Estimates, from a fitted model

Columns: ML-estimated static dielectric constant; ML-estimated Debye temperature [K]
CaZnP2O7 9 487
LaPS6Zn2 12 287
Ba2InNbMn0.0016Mo0.0184O6.06 31 455
Ti0.3Sm0.7F2.87 9 336
ClNbO2 23 307
NRb3 8 103
BiS2SbTe 120 187
CdGd2O4 15 330
Cl6FeInSr3 9 217
DyTiNbO6 27 482
AsFe2O4Cl 8 361
BiLiO6Ti2 78 425
KTa0.64Nb0.36O3 513 495
H5RbS3 5.2 185
CoS4Sc2 14 373
Fe2S3 (Ia-3, no. 206) 17 388